ML-r²SCAN+rVV10 gives Ac2Cu4PtSe7 in No. 79 a ħω_p of 1.58 eV.
ML-r2SCAN gives Pd6Au3Pt in No. 11 a ħω_p of 4.28 eV.
ML-r2SCAN predicts that Mn5Nb3AlV in P-4m2 has a ħω_p of 3.06 eV.
ML-r2SCAN predicts that Hf24Sn3Pd2 in No. 123 has a ħω_p of 2.64 eV.